Q: What does ML-r2SCAN+rVV10 give for Sn4SeS3 [Pm]?
A: The electron DOS mass mde is 0.52 m_e.

Task: estimate the ML-r2SCAN+U result for Ba2BMoO6 [P-1].
Answer: electron DOS mass mde 3.0 m_e